# Estimates from a network trained on simulations (not first-principles results)

- LuMgHf2O5N (P1), temperature: 300: ML-r2SCAN average LTC at 300 K excluding isotope scattering, from r2SCAN Boltzmann transport calculations 7.7 W/m-K
- Ag2AlGaSe4 (I-4, tetragonal), H_i defect, in the growth environment that most promotes this defect: ML-r2SCAN+rVV10 with HSE06 band edges (remark: further charges may be stable) defect formation enthalpy with the Fermi energy at midgap 1.62 eV
- ErFeO3 (P63cm, hexagonal): ML-PBE0 (remark: without LO-TO splitting) highest Γ-point phonon frequency 716 cm^-1
- Cd3Pt on amorphous HfO2 with 2 O/nm² between them: ML-r2SCAN (remark: a learned potential made the glass) unrelaxed W_sep 2.17 J/m2
- BiNd3S3Se3 (P-1, triclinic): ML-r2SCAN hole effective mass 0.97 m0
- amorphous Zn0.6Mg0.32B0.08O0.598N0.295: ML-r2SCAN+rVV10 (remark: a learned potential made the glass) gravimetric density 4.34 g/cm^3
- ZnGa3Si2Pt (Cm): ML-r2SCAN bulk elastic modulus 97 GPa
- Bi6CoZr10 (P-31m, trigonal): ML-r2SCAN bulk elastic modulus 104 GPa
- NiCr/amorphous HfSiO4 gate stack: ML-r2SCAN (remark: a learned potential made the glass; this method failed a lab check) EWF 4.41 eV
- HfSi2 contact on Ge (110): ML-r2SCAN with HSE06 band edges (remark: this method failed a lab check) Schottky barrier height for electrons 0.52 eV
- CoGeLiSe4Zn (I-4, tetragonal): ML-r2SCAN bulk elastic modulus 48.7 GPa
- P4/mmm CoPt(001) on C2/c Lu2SiO5(11-1): ML-r2SCAN+rVV10 with HSE06 band edges (remark: this method failed a lab check) Schottky barrier height for electrons 2.36 eV